To the reader: each result here is what a machine-learned model estimates the named functional would give, not a calculation or measurement. Some random noise has been added.

Density functional theory with surrogate HSE06 puts the binding energy (positive if they attract) (between neutral defects) for a S substitutional on O neighboring interstitial Ag in monoclinic HfO2 (P21/c) at 1.2 eV.
The entry for the Nb$_\text{i}$-Pd$_\text{Y}$ complex in C-type yttrium oxide records the surrogate HSE06 binding energy of the complex (neutral pair from neutral constituents, positive = bound) as 5.8 eV.
With the surrogate HSE06 functional, the binding energy (positive if they attract) (between neutral defects) for a defect pair of an interstitial Li atom and Ba on the Al site (Li_i–Ba_Al) in rhombohedral AlLaO3 (R-3c, rhombohedral) works out to about 4.6 eV.
For the Eb (energy cost of separating the pair) for neutral pair from neutral constituents for aluminum at an interstitial site paired with silver replacing molybdenum (Al_i–Ag_Mo) in molybdenite (molybdenum(IV) sulfide) (#194), the surrogate HSE06 value is 2.64 eV.
The E_bind (neutral pair from neutral constituents, positive if bound) obtained with surrogate HSE06 for a complex of a Cl substitutional on O and a H substitutional on O (Cl(O)–H(O)) in θ-Al₂O₃ (#12) is about 1.83 eV.
The surrogate HSE06 result for the binding energy of the complex for neutral defects (energy released on pairing) of Cd on Ga's site next to Cd on Ga's site in wurtzite GaN (P63mc) is 0.63 eV.
The pairing energy for neutral defects (> 0 is attractive) that surrogate HSE06 assigns to a complex of a germanium-for-silicon substitution and an antimony-for-oxygen substitution in alpha-quartz SiO2 is 0.6 eV.
Surrogate HSE06 | the F$_{\mathrm{O}}$–H$_{\mathrm{i}}$ pair in o-HfO$_{2}$ (Pca2$_{1}$) | binding energy (positive if they attract) (between neutral defects) | about 0.6 eV
Next is a defect pair of Al substituting for B and the Zn interstitial in boron nitride (F$\bar{4}$3m), where surrogate HSE06 puts the binding energy (positive if they attract) (between neutral defects) at 0.8 eV.
Going by surrogate HSE06, the association energy (positive = bound) for neutral pair from neutral constituents for Cu on Hf's site next to interstitial Fe in HfZrO4 (Pc, an ordered alloy) should be about 6.0 eV.
